Surrogate-model predictions

{"compound": "Pt(100)/ScAl₃(100) interface", "method": "surrogate r2SCAN+rVV10", "work of separation W_sep [J m⁻²]": 6.44}
{"compound": "Im-3m Ir3Ge7(100) on Cmcm ZrSi(010)", "method": "surrogate r2SCAN+rVV10", "work of separation W_sep [J m⁻²]": 2.15}